Machine-learning estimates, not calculations

We ran ML-estimated HSE06 on Br on O's site next to interstitial Cl in MgO in Fm-3m and found that its pair binding energy for ($\mathrm{Br_{O}}$–$\mathrm{Cl_{i}}$)$^{•}$ from $\mathrm{Br_{O}}^{•}$ + $\mathrm{Cl_{i}}^{×}$ (positive = bound) is 0.34 eV. We ran ML-HSE06 on interstitial Be next to interstitial Li in wurtzite GaN in P63mc and found that its pair binding energy for ($\mathrm{Be_{i}}$–$\mathrm{Li_{i}}$)$^{•}$ from $\mathrm{Be_{i}}^{••}$ + $\mathrm{Li_{i}}^{•}$ + 2 e⁻ (positive = bound) is -0.13 eV. We ran ML-predicted HSE06 on the $\mathrm{C_{i}}$-$\mathrm{Fe_{i}}$ complex in monoclinic zirconia and found that its pair binding energy for ($\mathrm{C_{i}}$–$\mathrm{Fe_{i}}$)′ from $\mathrm{C_{i}}$′′ + $\mathrm{Fe_{i}}^{•}$ (positive = bound) is 1.33 eV. When Ca on Al's site next to interstitial C in wurtzite AlN in P63mc is calculated with estimated HSE06, the pair binding energy for ($\mathrm{Ca_{Al}}$–$\mathrm{C_{i}}$)$^{•}$ from $\mathrm{Ca_{Al}}$′ + $\mathrm{C_{i}}^{••}$ (positive = bound) is 1.72 eV. We ran ML-predicted HSE06 on P on Si's site next to interstitial Cu in α-quartz SiO2 in P3221 and found that its pair binding energy for Fermi level in the middle of the gap (positive = bound) is -1.2 eV. We ran estimated HSE06 on the $\mathrm{C_{Hf}}$-$\mathrm{P_{Hf}}$ complex in HfO$_2$ (hafnium oxide) in Pca2$_1$, no. 29 and found that its pair binding energy for ($\mathrm{C_{Hf}}$–$\mathrm{P_{Hf}}$)′′′′′ from $\mathrm{C_{Hf}}$′′′′ + $\mathrm{P_{Hf}}$′ (positive = bound) is 1.32 eV. When the $\mathrm{Ga_{Ge}}$-$\mathrm{H_{Ge}}$ complex in diamond-cubic germanium is calculated with ML-predicted HSE06, the pair binding energy for Fermi level at the conduction band minimum (positive = bound) is -0.79 eV. When the $\mathrm{Cl_{i}}$-$\mathrm{Ni_{i}}$ complex in 3C-silicon carbide in F$\bar{4}$3m, no. 216 is calculated with ML-estimated HSE06, the pair binding energy for ($\mathrm{Cl_{i}}$–$\mathrm{Ni_{i}}$)$^{•}$ from $\mathrm{Cl_{i}}^{•}$ + $\mathrm{Ni_{i}}^{×}$ (positive = bound) is 0.69 eV. When the $\mathrm{P_{F}}$-$\mathrm{Cu_{i}}$ complex in cubic calcium fluoride is calculated with ML-estimated HSE06, the pair binding energy for ($\mathrm{P_{F}}$–$\mathrm{Cu_{i}}$)$^{••••}$ from $\mathrm{P_{F}}^{••}$ + $\mathrm{Cu_{i}}^{••}$ (positive = bound) is -0.37 eV. We ran estimated HSE06 on the $\mathrm{Na_{Al}}$-$\mathrm{Co_{i}}$ complex in sapphire (alumina) and found that its pair binding energy for Fermi level at the conduction band minimum (positive = bound) is -0.13 eV. When the $\mathrm{Mg_{Zr}}$-$\mathrm{Cl_{i}}$ complex in zircon (ZrSiO$_4$) is calculated with ML-HSE06, the pair binding energy for ($\mathrm{Mg_{Zr}}$–$\mathrm{Cl_{i}}$)$^{•}$ from $\mathrm{Mg_{Zr}}^{×}$ + $\mathrm{Cl_{i}}^{•}$ (positive = bound) is 1.8 eV. We ran ML-predicted HSE06 on Ge on Ce's site next to interstitial K in ceria (CeO2) and found that its pair binding energy for ($\mathrm{Ge_{Ce}}$–$\mathrm{K_{i}}$)$^{×}$ from $\mathrm{Ge_{Ce}}$′ + $\mathrm{K_{i}}^{•}$ (positive = bound) is 0.69 eV. When S on N's site next to Ti on Si's site in beta-Si3N4 in P63/m is calculated with estimated HSE06, the pair binding energy for ($\mathrm{S_{N}}$–$\mathrm{Ti_{Si}}$)′′′ from $\mathrm{S_{N}}$′ + $\mathrm{Ti_{Si}}$′′ (positive = bound) is 0.1 eV. We ran surrogate HSE06 on the $\mathrm{Ba_{Zr}}$-$\mathrm{Mn_{i}}$ complex in ordered Hf$_{0.5}$Zr$_{0.5}$O$_2$ in Pc, no. 7 (an ordered alloy) and found that its pair binding energy for ($\mathrm{Ba_{Zr}}$–$\mathrm{Mn_{i}}$)′ from $\mathrm{Ba_{Zr}}$′′ + $\mathrm{Mn_{i}}^{•}$ (positive = bound) is 0.76 eV. We ran ML-estimated HSE06 on the $\mathrm{Li_{i}}$-$\mathrm{Mn_{i}}$ complex in diamond (carbon) and found that its pair binding energy for neutral defects (positive = bound) is 3.21 eV. When Ge on Y's site next to In on Y's site in cubic Y2O3 in Ia-3 is calculated with estimated HSE06, the pair binding energy for ($\mathrm{Ge_{Y}}$–$\mathrm{In_{Y}}$)′′ from $\mathrm{Ge_{Y}}$′′ + $\mathrm{In_{Y}}^{×}$ (positive = bound) is 0.17 eV. We ran surrogate HSE06 on a defect pair of a substitutional Se atom and a vanadium interstitial in silicon-I and found that its pair binding energy for ($\mathrm{Se_{Si}}$–$\mathrm{vanadium_{i}}$)$^{••}$ from $\mathrm{Se_{Si}}^{•}$ + $\mathrm{vanadium_{i}}^{•}$ (positive = bound) is 0.45 eV. When the $\mathrm{Se_{O}}$-$\mathrm{C_{i}}$ complex in zincite (zinc oxide) is calculated with ML-predicted HSE06, the pair binding energy for ($\mathrm{Se_{O}}$–$\mathrm{C_{i}}$)$^{•}$ from $\mathrm{Se_{O}}^{×}$ + $\mathrm{C_{i}}^{•}$ (positive = bound) is 0.1 eV. We ran estimated HSE06 on the $\mathrm{C_{O}}$-$\mathrm{F_{i}}$ complex in rutile germanium dioxide and found that its pair binding energy for ($\mathrm{C_{O}}$–$\mathrm{F_{i}}$)′ from $\mathrm{C_{O}}^{×}$ + $\mathrm{F_{i}}$′ (positive = bound) is 0.93 eV. We ran ML-HSE06 on the $\mathrm{Sb_{Mo}}$-$\mathrm{W_{Mo}}$ complex in 2H-molybdenum disulfide and found that its pair binding energy for Fermi level in the middle of the gap (positive = bound) is -0.11 eV. When the $\mathrm{P_{Ga}}$-$\mathrm{Sc_{Ga}}$ complex in beta-gallium oxide in C2/m, no. 12 is calculated with surrogate HSE06, the pair binding energy for ($\mathrm{P_{Ga}}$–$\mathrm{Sc_{Ga}}$)$^{×}$ from $\mathrm{P_{Ga}}^{×}$ + $\mathrm{Sc_{Ga}}^{×}$ (positive = bound) is 0.24 eV. We ran ML-predicted HSE06 on the $\mathrm{Ag_{W}}$-$\mathrm{Cr_{i}}$ complex in 2H-tungsten disulfide and found that its pair binding energy for neutral defects (positive = bound) is 2.97 eV. When the $\mathrm{Ni_{In}}$-$\mathrm{S_{O}}$ complex in cubic indium oxide is calculated with surrogate HSE06, the pair binding energy for Fermi level at the conduction band minimum (positive = bound) is 0.69 eV. We ran estimated HSE06 on the $\mathrm{As_{O}}$-$\mathrm{W_{Si}}$ complex in sinoite (disilicon dinitride oxide) and found that its pair binding energy for neutral defects (positive = bound) is 2.28 eV.